Q: What does ML-r2SCAN give for As1 Ge2 Pd6 (space group #123)?
A: The C66 is 38.0 GPa.